Predictions of a model fitted to DFT for materials that may not exist (not simulated directly)

At the ML model of a dielectric-dependent hybrid + SOC level, β-(Al0.75Ga0.25)2O3/β-Ga2O3, coherently strained to (010)-oriented β-Al1.25Ga0.75O3 (remark: this method failed a lab check) shows a valence band offset ΔE_v (positive if lower in β-Ga2O3) of -0.1 eV.
At the ML model of a dielectric-dependent hybrid + SOC level, BaHf0.75Ge0.25O3/SrZr0.75Hf0.25O3 on SrZrO3(001) (remark: this method failed a lab check) shows a valence band offset ΔE_v (positive if lower in SrZr0.75Hf0.25O3) of 0.2 eV.
According to an ML model of a dielectric-dependent hybrid + SOC, PbSnO3/PbZr0.25Ti0.75O3, coherently strained to (001)-oriented BaTiO3 (remark: this method failed a lab check) has a valence band offset ΔE_v (positive if lower in PbZr0.25Ti0.75O3) of -0.5 eV.
At the ML model of a dielectric-dependent hybrid + SOC level, β-(In0.25Ga0.75)2O3/β-(Al0.125Ga0.875)2O3, coherently strained to (010)-oriented β-Ga2O3 (remark: this method failed a lab check) shows a valence band offset ΔE_v (positive if lower in β-Al0.25Ga1.75O3) of 0.0 eV.
According to an ML model of a dielectric-dependent hybrid + SOC, β-Al1.25In0.5Ga0.25O3/β-(Al0.25Ga0.75)2O3, coherently strained to (−201)-oriented β-Al0.25In0.25Ga1.5O3 (remark: this method failed a lab check) has a valence band offset ΔE_v (positive if lower in β-Al0.5Ga1.5O3) of 0.0 eV.
According to an ML model of a dielectric-dependent hybrid + SOC, La0.5Bi0.5Ga0.5Sc0.5O3/NaTaO3, coherently strained to (001)-oriented GdScO3 (remark: this method failed a lab check) has a valence band offset ΔE_v (positive if lower in NaTaO3) of 0.8 eV.
According to an ML model of a dielectric-dependent hybrid + SOC, β-Al1.25Ga0.75O3/β-Al0.75In0.25GaO3 on β-Ga2O3(−201) (remark: this method failed a lab check) has a valence band offset ΔE_v (positive if lower in β-Al0.75In0.25GaO3) of -0.3 eV.
According to an ML model of a dielectric-dependent hybrid + SOC, KTa0.25Sb0.75O3/SrSnO3, coherently strained to (001)-oriented NaNbO3 (remark: this method failed a lab check) has a valence band offset ΔE_v (positive if lower in SrSnO3) of -0.1 eV.
According to an ML model of a dielectric-dependent hybrid + SOC, La0.5Bi0.5ScO3/BaTiO3, coherently strained to (001)-oriented SrTiO3 (remark: this method failed a lab check) has a valence band offset ΔE_v (positive if lower in BaTiO3) of 0.8 eV.
According to an ML model of a dielectric-dependent hybrid + SOC, KTaO3/Y0.5Bi0.5ScO3, coherently strained to (001)-oriented KNbO3 (remark: this method failed a lab check) has a valence band offset ΔE_v (positive if lower in Y0.5Bi0.5ScO3) of -0.9 eV.
According to an ML model of a dielectric-dependent hybrid + SOC, β-(Al0.75Ga0.25)2O3/β-(Al0.625Ga0.375)2O3, coherently strained to (001)-oriented β-Al1.25In0.25Ga0.5O3 (remark: this method failed a lab check) has a valence band offset ΔE_v (positive if lower in β-Al1.25Ga0.75O3) of -0.1 eV.
According to an ML model of a dielectric-dependent hybrid + SOC, KTa0.5Nb0.5O3/K0.5Ag0.5Nb0.75Sb0.25O3, coherently strained to (001)-oriented GdScO3 (remark: this method failed a lab check) has a valence band offset ΔE_v (positive if lower in K0.5Ag0.5Nb0.75Sb0.25O3) of -0.2 eV.
At the ML model of a dielectric-dependent hybrid + SOC level, β-Ga2O3/β-(Al0.75Ga0.25)2O3, coherently strained to (001)-oriented β-Al1.25In0.5Ga0.25O3 (remark: this method failed a lab check) shows a valence band offset ΔE_v (positive if lower in β-Al1.5Ga0.5O3) of 0.3 eV.
According to an ML model of a dielectric-dependent hybrid + SOC, NaSbO3/PbHfO3 on GdScO3(001) (remark: this method failed a lab check) has a valence band offset ΔE_v (positive if lower in PbHfO3) of -1.5 eV.
At the ML model of a dielectric-dependent hybrid + SOC level, La0.5Y0.5Al0.25Ga0.75O3/LaAl0.75Y0.25O3 on KTaO3(001) (remark: this method failed a lab check) shows a valence band offset ΔE_v (positive if lower in LaAl0.75Y0.25O3) of -0.1 eV.
According to an ML model of a dielectric-dependent hybrid + SOC, β-Al1.25In0.5Ga0.25O3/β-Al1.25In0.25Ga0.5O3, coherently strained to (010)-oriented β-Al0.25Ga1.75O3 (remark: this method failed a lab check) has a valence band offset ΔE_v (positive if lower in β-Al1.25In0.25Ga0.5O3) of 0.0 eV.
According to an ML model of a dielectric-dependent hybrid + SOC, La0.5Y0.5Al0.25Sc0.75O3/LaScO3 on K0.5Ag0.5NbO3(001) (remark: this method failed a lab check) has a valence band offset ΔE_v (positive if lower in LaScO3) of 0.0 eV.
At the ML model of a dielectric-dependent hybrid + SOC level, β-Al0.25In0.25Ga1.5O3/β-(Al0.75Ga0.25)2O3, coherently strained to (001)-oriented β-AlGaO3 (remark: this method failed a lab check) shows a valence band offset ΔE_v (positive if lower in β-Al1.5Ga0.5O3) of 0.4 eV.
According to an ML model of a dielectric-dependent hybrid + SOC, PbZr0.5Hf0.5O3/PbTi0.5Ge0.5O3, coherently strained to (001)-oriented LaScO3 (remark: this method failed a lab check) has a valence band offset ΔE_v (positive if lower in PbTi0.5Ge0.5O3) of -0.1 eV.
According to an ML model of a dielectric-dependent hybrid + SOC, LaGaO3/CaHfO3, coherently strained to (001)-oriented SrZrO3 (remark: this method failed a lab check) has a valence band offset ΔE_v (positive if lower in CaHfO3) of 0.5 eV.
At the ML model of a dielectric-dependent hybrid + SOC level, Ba0.5Ca0.5Hf0.25Ti0.75O3/K0.5Ag0.5SbO3, coherently strained to (001)-oriented LaGaO3 (remark: this method failed a lab check) shows a valence band offset ΔE_v (positive if lower in K0.5Ag0.5SbO3) of -0.5 eV.
According to an ML model of a dielectric-dependent hybrid + SOC, PbSnO3/Sr0.5Pb0.5SnO3, coherently strained to (001)-oriented NdScO3 (remark: this method failed a lab check) has a valence band offset ΔE_v (positive if lower in Sr0.5Pb0.5SnO3) of 0.1 eV.
At the ML model of a dielectric-dependent hybrid + SOC level, Ba0.5Pb0.5HfO3/Sr0.5Pb0.5TiO3, coherently strained to (001)-oriented La0.5Bi0.5GaO3 (remark: this method failed a lab check) shows a valence band offset ΔE_v (positive if lower in Sr0.5Pb0.5TiO3) of -0.4 eV.
According to an ML model of a dielectric-dependent hybrid + SOC, LaScO3/PbZrO3, coherently strained to (001)-oriented PbHf0.75Sn0.25O3 (remark: this method failed a lab check) has a valence band offset ΔE_v (positive if lower in PbZrO3) of -0.8 eV.